Al1 As1 O5 Sr1 (#15) by ML-r2SCAN meta-GGA -> r2SCAN gap without the coupling 3.59 eV
Ge1 O3 Sn1 (#13) by ML-r2SCAN meta-GGA -> r2SCAN gap without the coupling 2.25 eV
I6 Se1 Tl2 (#87) by ML-r2SCAN meta-GGA -> r2SCAN gap without the coupling 1.39 eV
Al8 C8 La1 O8 Y7 (#166) by ML-r2SCAN meta-GGA -> r2SCAN gap without the coupling 0.51 eV
Ba5 O10 Ta2 (#36) by ML-r2SCAN meta-GGA -> r2SCAN gap without the coupling 3.50 eV
Cl1 H2 O2 Y1 (#11) by ML-r2SCAN meta-GGA -> r2SCAN gap without the coupling 5.24 eV
Ce1 F6 Rb2 (#71) by ML-r2SCAN meta-GGA -> r2SCAN gap without the coupling 3.19 eV
Bi1 Cs3 O3 (#12) by ML-r2SCAN meta-GGA -> r2SCAN gap without the coupling 3.12 eV
B1 O14 Sc5 Sr5 (#146) by ML-r2SCAN meta-GGA -> r2SCAN gap without the coupling 4.14 eV
Ba2 Br6 K1 Na1 (#146) by ML-r2SCAN meta-GGA -> r2SCAN gap without the coupling 5.12 eV
Cs5TlAs2 (P63/mmc) by ML-r2SCAN meta-GGA -> r2SCAN gap without the coupling 0.36 eV
Cd1 K2 Te2 (#72) by ML-r2SCAN meta-GGA -> r2SCAN gap without the coupling 2.38 eV